C15H14BrMnI2O3S (P-1) was studied in ML-HSE, where its predicted bandgap energy equals 3.65 eV. FeNi2Te (I4/mmm) was studied in ML-HSE, where its predicted bandgap energy equals 0.00 eV. As5Ge3Te2Zn3 (P-43m) was studied in ML-G0W0 with spin-orbit coupling, where its predicted bandgap energy equals 0.27 eV. Within ML-HSE, BaGaO6PbTa (R3) is found to have a predicted bandgap energy of 4.63 eV. Within ML-HSE, Cu2MgS5SeSi3 (Cc) is found to have a predicted bandgap energy of 2.70 eV. Within ML-HSE, CMoSi2N4F2 (Cm) is found to have a predicted bandgap energy of 1.72 eV. ordered Mg0.125Zn0.875O2 (R-3) was studied in ML-HSE, where its predicted bandgap energy equals 4.50 eV. Within ML-HSE, In5S4Sc (Pnnm) is found to have a predicted bandgap energy of 0.41 eV. Within ML-HSE06+D3, BiCu3S3 (P212121) is found to have a predicted bandgap energy of 1.76 eV. Hf13H11LaNO6 (P-1) was studied in ML-HSE, where its predicted bandgap energy equals 0.00 eV. Within ML-HSE, CaYHf11O23 (P1) is found to have a predicted bandgap energy of 1.27 eV. Sr2La2ZnW2O12 (R-3) was studied in ML-HSE, where its predicted bandgap energy equals 4.69 eV. Within ML-HSE, C10H16O4 (P-1) is found to have a predicted bandgap energy of 6.37 eV. Within ML-HSE, Hf2MgO8Sr3 (C2/c) is found to have a predicted bandgap energy of 5.53 eV. BiFe6Nb8O34Rb7 (P-1) was studied in ML-HSE, where its predicted bandgap energy equals 3.94 eV. Within ML-HSE, N3PTh3 (R-3) is found to have a predicted bandgap energy of 1.30 eV. Ge6Nd4O19 (I23) was studied in ML-HSE (remark: 4f levels left out), where its predicted bandgap energy equals 3.41 eV. ordered GaSb0.5As0.5 (P-4m2) was studied in ML-QSGW, where its predicted bandgap energy equals 0.76 eV. Ba5OP2Te (Cmc21) was studied in ML-HSE, where its predicted bandgap energy equals 1.48 eV. FeNb2S6 (C2/m) was studied in ML-HSE, where its predicted bandgap energy equals 0.00 eV. Be2Te5Zn3 (I-4m2) was studied in ML-HSE, where its predicted bandgap energy equals 2.66 eV. Within ML-HSE, CaF2Se4Sn2 (P-3m1) is found to have a predicted bandgap energy of 1.40 eV. Within ML-HSE, SnC6P2H18Cl4 (P21/c) is found to have a predicted bandgap energy of 4.35 eV. As2Rb2Sn (Ibam) was studied in ML-HSE, where its predicted bandgap energy equals 1.62 eV. CsSi (P-43n) was studied in ML-HSE, where its predicted bandgap energy equals 2.11 eV. Within ML-HSE, Li4O11Ru2Sr2W (Cmce) is found to have a predicted bandgap energy of 1.70 eV. Within ML-HSE06+D3, C13H7F4N (P21) is found to have a predicted bandgap energy of 4.03 eV. Sr12H27C12N3O7 (P21) was studied in ML-HSE, where its predicted bandgap energy equals 4.34 eV. Within ML-HSE, Pd3PtV2 (Pmm2) is found to have a predicted bandgap energy of 0.00 eV. Within ML-HSE, Au8Cr2InMnSb2 (I-4) is found to have a predicted bandgap energy of 0.00 eV. As2O8SiSr (C2/m) was studied in ML-HSE, where its predicted bandgap energy equals 5.51 eV. Within ML-HSE, Cl10K3NRe2 (I4/mmm) is found to have a predicted bandgap energy of 2.04 eV.